Machine-learning estimates for real and hypothetical materials:

Task: estimate the ML-DFT (r2SCAN) result for Hf₆MnGa₂ (P6̄2m).
Answer: transverse speed of sound 2.19 km/s

Q: What does ML-r2SCAN+rVV10 give for GaGeSe (R3̄m)?
A: The transverse speed of sound is 2.20 km/s.

Q: What does ML-DFT (r2SCAN) give for EuAg₂ (Imma)?
A: The transverse speed of sound is 1.52 km/s.

Q: What does ML-DFT (r2SCAN) give for NaBa₄CuO₄(GeO₃)₂ (I4̄2m)?
A: The transverse speed of sound is 2.65 km/s.

Q: What does ML-DFT (r2SCAN) give for TiLaMg (Imma)?
A: The transverse speed of sound is 2.19 km/s.

Q: What does ML-DFT (r2SCAN) give for Mo₃MnGa₂C₂ (P3m1)?
A: The transverse speed of sound is 3.53 km/s.

Task: estimate the ML-DFT (r2SCAN) result for Ca2Y5In3Cu5 (I4/mmm).
Answer: transverse speed of sound 2.36 km/s

Q: What does ML-r2SCAN+U give for CaTh₄Cr₄NiSe₄O₂₄ (P1̄)?
A: The transverse speed of sound is 3.08 km/s.